Learned estimates of DFT results

Q: What does ML-r²SCAN+rVV10 give for rhombohedral PdCoO2 (01-12) on top of α-Mg3Sb2 (0001)?
A: The minimum atom–atom distance between film and substrate is 2.0 Å.

Q: What does ML-r²SCAN+rVV10 give for Imma BaAg2(011) on Pbcn CaNb2O6(100)?
A: The minimum atom–atom distance between film and substrate is 2.6 Å.

Q: What does ML-r²SCAN+rVV10 give for Cmcm InPO4(011) on Cmcm CaPtO3(110)?
A: The minimum atom–atom distance between film and substrate is 2.0 Å.

Q: What does ML-r²SCAN+rVV10 give for P63/mcm Hf5Si3(10-10) on Fd-3m Si(110)?
A: The minimum atom–atom distance between film and substrate is 2.5 Å.

Q: What does ML-r²SCAN+rVV10 give for rhombohedral SbI3 (0001) on top of tetragonal AgYTe2 (001)?
A: The minimum atom–atom distance between film and substrate is 3.4 Å.

Q: What does ML-r²SCAN+rVV10 give for C15 LuIr2 (110) on top of orthorhombic PbZrO3 (001)?
A: The minimum atom–atom distance between film and substrate is 2.1 Å.

Q: What does ML-r²SCAN+rVV10 give for I-4 Ti3Ge(110) on Fm-3m Cu(110), fit 3?
A: The minimum atom–atom distance between film and substrate is 2.4 Å.

Q: What does ML-r²SCAN+rVV10 give for cubic TmAu (110) on top of monoclinic PbTi3O7 (001)?
A: The minimum atom–atom distance between film and substrate is 2.1 Å.